Estimated by a model fitted to DFT

Calculations on the Hf-on-O substitution with a single Fe interstitial as its nearest neighbour in monoclinic HfO2 [P21/c] with estimated HSE06 yield a E_B (neutral) of 1.3 eV.
With estimated HSE06, we obtain for substitutional As on the Ga sublattice next to Si on the Ga site in wurtzite GaN [P63mc] a binding energy (attraction positive) for As_Ga(0) + Si_Ga(+1) → As_Ga–Si_Ga(+1) of 0.24 eV.
Calculations on Te on Si's site next to interstitial vanadium (V, which isn't a vacancy) in diamond cubic Si [Fd-3m] with estimated HSE06 yield a binding energy for neutral defects (> 0 is attractive) of 0.98 eV.
With estimated HSE06, we obtain for Y on Si's site next to interstitial Fe in alpha-quartz SiO2 [P3221] a complex binding energy, Y_Si(-1) + Fe_i(+1) → Y_Si–Fe_i(0) of 1.64 eV.
With estimated HSE06, we obtain for a complex of Mo substituting for Al and Si replacing an Al atom in α-Al2O3 a fixed-charge binding energy for Mo_Al(+2) + Si_Al(+1) → Mo_Al–Si_Al(+3) of -0.73 eV.
Calculations on the 1NN complex of Ag substituting for C with one N atom in an interstitial position in 3C-SiC with ML-predicted HSE06 yield a binding energy (positive if they attract) (between neutral defects) of 1.95 eV.